Learned estimates of DFT results for known or invented materials.

compound  space group  method  ab-plane hole mass [m_e]
LaMg4Ru2H13  P6_3/mmc, #194  ML-r2SCAN  4.1